Estimates from a network trained on simulations for possibly hypothetical materials (not simulated directly)

We ran ML-r²SCAN+U on BaTiTeS6 (P312) (at 300 K) and found that its median heat-carrier lifetime is 7.1 ps.

When Fr2ThF6 (P-62m) (at 300 K) is calculated with ML-r²SCAN+U, the median heat-carrier lifetime is 5.8 ps.

When SnBi2BaS6 (P2_1/m, monoclinic) (at 300 K) is calculated with ML-DFT-r2SCAN, the median heat-carrier lifetime is 9.0 ps.

When Ga10As5Se12S8 (P4/nnc) (at 300 K) is calculated with ML-r²SCAN+rVV10, the median heat-carrier lifetime is 29.2 ps.